Machine-learning estimates, not calculations

Task: estimate the ML-predicted HSE06 result for the As_O-Li_i pair in polar orthorhombic HfO2.
Answer: complex binding energy, As_O(+1) + Li_i(+1) → As_O–Li_i(+2) 0.22 eV

Q: What does ML-HSE06 give for B at a Si site next to Sn replacing a Si atom in β-Si3N4?
A: The neutral binding energy is 0.32 eV.

Task: estimate the ML-HSE06 result for the Hf_Ga substitutional defect in the first coordination shell of an extra Ga atom between lattice sites in wurtzite GaN (P63mc).
Answer: charge-conserving binding energy for Hf_Ga(+1) + Ga_i(+1) → Hf_Ga–Ga_i(+2) -0.09 eV

Q: What does ML-HSE06 give for Al at a site normally held by Hf next to one Be atom in an interstitial position in HfZrO4 (Pc) (an ordered alloy)?
A: The E_B (neutral) is 3.97 eV.

Task: estimate the ML-estimated HSE06 result for the B_Si-Li_i pair in diamond cubic Si (Fd-3m).
Answer: Fermi-level-dependent binding energy at the valence band's top 0.34 eV

Task: estimate the estimated HSE06 result for the Li_Al-O_i pair in wurtzite AlN (P63mc).
Answer: binding energy (positive if they attract) (between neutral defects) 1.67 eV

Task: estimate the surrogate HSE06 result for the nearest-neighbour pair of an extra Li atom between lattice sites and a single Ga atom replacing Zr in baddeleyite (ZrO2).
Answer: complex binding energy with E_F at mid-gap 0.84 eV

Q: What does ML-estimated HSE06 hybrid DFT give for a vanadium substitutional on Si adjacent to a Ge substitutional on C in 4H-SiC (#186)?
A: The complex binding energy for Ge_C^× + vanadium_Si′ ⇌ (Ge_C-vanadium_Si)′ (positive means attraction) is 0.34 eV.

Q: What does estimated HSE06 give for O at an interstitial site as a nearest neighbour of the Ca-on-Si substitution in α-quartz SiO2?
A: The binding energy for all-neutral constituents is 2.58 eV.

Task: estimate the estimated HSE06 result for a nearest-neighbor pair of interstitial K and Mg replacing an In atom in bixbyite In2O3 (Ia-3).
Answer: energy released by the reaction Mg_In(-1) + K_i(+1) → Mg_In–K_i(0) 0.69 eV

Task: estimate the surrogate HSE06 result for the nearest-neighbour configuration of P on the S sublattice and Mn at an interstitial site in molybdenite (MoS2) (P63/mmc).
Answer: binding energy for P_S(-1) + Mn_i(+2) → P_S–Mn_i(+1) 1.17 eV

Task: estimate the estimated HSE06 result for a W_Ga substitution beside a Mo_Ga substitution in monoclinic Ga2O3.
Answer: binding energy for Mo_Ga(0) + W_Ga(+1) → Mo_Ga–W_Ga(+1) 0.05 eV

Q: What does surrogate HSE06 give for the nearest-neighbour configuration of the Fe-on-Ge substitution and Al at a site normally held by Ge in rutile GeO2?
A: The binding energy with pair and constituents neutral is 1.07 eV.

Q: What does surrogate HSE06 give for substitutional aluminum on the gallium sublattice next to a beryllium atom at an interstitial site in zinc-blende GaAs (F-43m)?
A: The pair binding energy at total charge +2 is 0.02 eV.

Q: What does ML-HSE06 give for Ti on W's site next to Y on W's site in tungstenite (WS2) (P63/mmc)?
A: The binding energy for Ti_W(0) + Y_W(-1) → Ti_W–Y_W(-1) is 0.44 eV.

Q: What does ML-estimated HSE06 give for Br in place of one O atom next to substitutional W on the In sublattice in crystalline InGaZnO4, with Ga and Zn ordered in rows?
A: The neutral-state association energy is -0.26 eV.

Task: estimate the ML-HSE06 result for a complex of W at a Sc site and a F atom at an interstitial site in cubic Sc2O3.
Answer: neutral complex dissociation energy 3.86 eV

Task: estimate the ML-predicted HSE06 result for a complex of the O_Si substitutional defect and the Ag_Ge substitutional defect at nearest-neighbour separation in zinc-blende SiGe (F-43m) (an ordered alloy).
Answer: binding energy (positive if they attract) (Fermi level at the conduction band's bottom) 1.36 eV

Task: estimate the surrogate HSE06 result for the Cl_N substitutional defect next to the Cu_i defect in orthorhombic Si2N2O.
Answer: energy lowering upon pairing, Cl_N(+2) + Cu_i(+1) → Cl_N–Cu_i(+3) -1.16 eV

Task: estimate the ML-estimated HSE06 result for one In atom in place of a host W atom paired with Te occupying one Se site at nearest-neighbour distance in bulk 2H-WSe2.
Answer: binding energy associated with In_W(0) + Te_Se(0) → In_W–Te_Se(0) 0.14 eV

Q: What does ML-HSE06 give for the In_Be substitutional defect paired with the Se-on-O substitution at nearest-neighbour distance in wurtzite BeO?
A: The binding energy (positive if they attract) (Fermi level at the conduction band's bottom) is 0.77 eV.

Q: What does ML-predicted HSE06 give for the 1NN complex of substitutional La on the Al site with Cl at an interstitial site in α-Al2O3 (R-3c)?
A: The energy released by the reaction La_Al(0) + Cl_i(-1) → La_Al–Cl_i(-1) is 0.66 eV.

Q: What does ML-predicted HSE06 give for Ga occupying one B site and Ca substituting for B side by side in h-BN (P63/mmc)?
A: The reaction energy gain for Ca_B(+1) + Ga_B(0) → Ca_B–Ga_B(+1) is 0.84 eV.

Q: What does surrogate HSE06 give for Sn on the Mg sublattice next to Ag substituting for Mg in periclase (MgO)?
A: The binding energy of the complex formed via Ag_Mg(0) + Sn_Mg(+2) → Ag_Mg–Sn_Mg(+2) is 0.12 eV.